ML-DFT-r2SCAN predicts that Mg2SnZn9 (space group R-3m) has a shear elastic modulus of 27.8 GPa.
ML-r2SCAN+U predicts that Sc₂TiVO₆ (space group R3, no. 146) has a shear elastic modulus of 83 GPa.
ML-r2SCAN+U predicts that Ni4Ge3B8IrO24 (space group Cm) has a shear elastic modulus of 107 GPa.
ML-DFT-r2SCAN predicts that Nb2ZrC2 (space group C2/m) has a shear elastic modulus of 118 GPa.